ML-r²SCAN+rVV10 gives La2BeZn2Se5O in P-1 a m_h* of 0.76 m_0.